Surrogate-model predictions

ML-predicted HSE06 predicts that interstitial oxygen beside a barium atom occupying a carbon site in 4H-SiC (space group P63mc) has an equilibrium binding energy at mid-gap of 1.86 eV.

ML-predicted HSE06 predicts that Ca on Hf's site next to interstitial Fe in monoclinic HfO2 has a binding energy (positive if they attract) (Fermi level at the conduction band's bottom) of -0.07 eV.

estimated HSE06 gives the Al-on-Zn substitution with the Li-on-Zn substitution as its nearest neighbour in zinc-blende ZnS (space group F-43m) a binding energy (positive if they attract) (Al_Zn(+1) + Li_Zn(-1) → Al_Zn–Li_Zn(0)) of 0.49 eV.

estimated HSE06 gives a complex of a Mg atom occupying a Zn site and substitutional Mg on the Zn sublattice in wurtzite ZnO (space group P63mc) a binding energy (positive if they attract) (Mg_Zn(0) + Mg_Zn(0) → Mg_Zn–Mg_Zn(0)) of -0.01 eV.

ML-predicted HSE06 predicts that Li on Ga's site next to interstitial N in wurtzite GaN has a complex binding energy with E_F at mid-gap of 2.26 eV.

ML-predicted HSE06 gives the Sn_Si-V_O pair in α-quartz SiO2 a binding energy (positive if they attract) (Sn_Si(0) + v_O(0) → Sn_Si–v_O(0)) of 1.89 eV.

ML-predicted HSE06 predicts that a nearest-neighbor pair of a sodium interstitial and substitutional selenium on the silicon sublattice in silicon has a reaction energy gain for Se_Si(0) + Na_i(+1) → Se_Si–Na_i(+1) of 0.48 eV.

ML-estimated HSE06 gives an interstitial O atom paired with an interstitial C atom at nearest-neighbour distance in zinc-blende InP a binding energy (positive if they attract) (C_i(+1) + O_i(0) → C_i–O_i(+1)) of 0.93 eV.

ML-estimated HSE06 predicts that B at a Ga site paired with Nb at a Ga site in β-Ga2O3 (space group C2/m) has a binding energy of the complex formed via B_Ga(0) + Nb_Ga(0) → B_Ga–Nb_Ga(0) of 0.24 eV.

estimated HSE06 gives a nearest-neighbor pair of Zn at an In site and Li substituting for In in bixbyite In2O3 (space group Ia-3) a pair binding energy at total charge -3 of -0.7 eV.